a-Te$_{0.48}$Ga$_{0.26}$S$_{0.19}$Ge$_{0.07}$ | ML-r2SCAN+D3 (remark: a learned potential made the glass) | per-atom formation energy: -0.27 eV/atom